{"compound": "ZnTe/InxGa1−xSb (x = 0.375) heterojunction (substrate: In0.3125Ga0.6875As(110))", "method": "ML-HSE06+SOC", "remark": "this method failed a lab check", "electron barrier from the first layer into the second [eV]": -0.73}
{"compound": "ZnNiCr4S8", "space_group": "F-43m, no. 216", "method": "ML-hybrid DFT (HSE06)", "electronic permittivity": 8.4}
{"compound": "H2ZnSnS4", "space_group": "P-1, no. 2", "method": "ML-hybrid DFT (HSE06)", "predicted band gap [eV]": 2.77}
{"compound": "Rh contact on AlP (110)", "method": "ML-DFT (r2SCAN)", "interface energy [J/m²]": -0.82}
{"compound": "InxGa1−xAs (x = 0.0625)/In0.375Ga0.625As0.5P0.5 heterojunction (substrate: GaAs(001))", "method": "ML-HSE06+SOC", "remark": "this method failed a lab check", "electron barrier from the first layer into the second [eV]": 0.04}
{"compound": "FeP3", "space_group": "Cmmm, no. 65", "method": "ML-hybrid DFT (HSE06)", "electronic permittivity": 14.3}
{"compound": "V6FeGa", "space_group": "Pm-3, no. 200", "system": "(210)-oriented surface", "method": "ML-DFT (r2SCAN)", "work function [eV]": 4.24}
{"compound": "monolayer GaTe on Td-MoTe2", "method": "ML-r²SCAN+rVV10 with HSE06 band edges", "remark": "this method failed a lab check", "electron barrier [eV]": 1.21}
{"compound": "ZnInGaSnBr4", "space_group": "P4/nmm, no. 129", "system": "(110)-oriented surface", "method": "ML-DFT (r2SCAN)", "surface energy [J/m²]": 0.08}
{"compound": "Pb2Sb2Te3", "space_group": "R-3m, no. 166", "method": "ML-DFT (r2SCAN)", "plasma frequency [eV]": 2.10}
{"compound": "LaZn8IrPd3Pt3", "space_group": "P21/m", "method": "ML-DFT (r2SCAN)", "bulk modulus [GPa]": 144}
{"compound": "largely disordered Y3Mo on top of amorphous HfO2", "method": "ML-DFT (r2SCAN)", "remark": "a learned potential made the glass; this method failed a lab check", "effective work function [eV]": 3.34}
{"compound": "Ba3SrSi", "space_group": "P21/m, no. 11", "system": "(001)-oriented surface", "method": "ML-DFT (r2SCAN)", "work function [eV]": 2.30}
{"compound": "a-Co65Ge28S7", "method": "ML-r²SCAN+rVV10", "remark": "a learned potential made the glass", "Young's modulus [GPa]": 130}
{"compound": "WSe2 monolayer on a Ru (10-10) electrode", "method": "ML-r²SCAN+rVV10", "unrelaxed work of separation [J/m²]": 1.32}
{"compound": "bilayer AuBr", "method": "ML-r²SCAN+rVV10", "remark": "this method failed a lab check", "work of separation [J/m²]": 0.255}